ML-r²SCAN predicts that tetragonal InZr₄Sc₃ (space group P4/mmm) has a sunlight absorbed by an opaque piece of 39.4 %.
ML-r²SCAN gives rhombohedral Mg₉Ca₂Ba (space group R3̄m) a sunlight absorbed by an opaque piece of 24.6 %.
ML-r²SCAN gives monoclinic Cu₃Pd₂Mg₂ (space group C2/m) a sunlight absorbed by an opaque piece of 26.8 %.
ML-r²SCAN gives triclinic Ga₂Ti₆C (space group P1̄) a sunlight absorbed by an opaque piece of 45.7 %.
ML-r²SCAN gives hexagonal ZnNiZr (space group P6̄2c) a sunlight absorbed by an opaque piece of 40.4 %.
ML-r²SCAN gives tetragonal RuSmSi (space group I4̄2m) a sunlight absorbed by an opaque piece of 48.5 %.
ML-r²SCAN predicts that rhombohedral AgPd₃Sr₂ (space group R3̄m) has a sunlight absorbed by an opaque piece of 43.7 %.
ML-r²SCAN predicts that rhombohedral AlNiNaBa (space group R3m) has a sunlight absorbed by an opaque piece of 37.3 %.
ML-r²SCAN gives W7B3N2 (space group Cmmm) a sunlight absorbed by an opaque piece of 39.0 %.
ML-r²SCAN gives SrPdPtH2 (space group I-4m2) a sunlight absorbed by an opaque piece of 50.8 %.
ML-r²SCAN predicts that rhombohedral Ir₇Ni₃La₁₂Ba₃ (space group R3̄m) has a sunlight absorbed by an opaque piece of 47.8 %.
ML-r²SCAN gives tetragonal InVGa₂N (space group P4/mmm) a sunlight absorbed by an opaque piece of 40.9 %.
ML-r²SCAN gives Li3Al3Ga2 (space group Pmmm) a sunlight absorbed by an opaque piece of 26.5 %.
ML-r²SCAN predicts that orthorhombic Ga₄Cu₂Ru (space group Cmmm) has a sunlight absorbed by an opaque piece of 46.0 %.
ML-r²SCAN predicts that hexagonal PdMgGd (space group P6̄2m) has a sunlight absorbed by an opaque piece of 37.6 %.
ML-r²SCAN gives triclinic Pt₃PdAgIn₂Y₇Ba (space group P1̄) a sunlight absorbed by an opaque piece of 44.8 %.